Surrogate-model predictions for materials that may not exist:

rock-salt sodium hydride
functional: ML-r2SCAN+rVV10
vibrational free energy at 100 K: 82.8 meV atom⁻¹

AgAsF6 (silver(I) hexafluoroarsenate) (R-3)
functional: ML-r2SCAN meta-GGA
vibrational free energy at 100 K: 51.3 meV atom⁻¹